Estimates for ideal, clean interfaces

Formula & Theory & Remark & Ideal work of separation [J/m²] \\
\hline
hexagonal BaAgP (10-10) on top of cubic cadmium selenide (110) & estimated r2SCAN+rVV10 & - & 0.7 \\
cubic tantalum (110) on top of cubic germanium (100) & estimated r2SCAN+rVV10 & this method failed a lab check: work of separation & 3 \\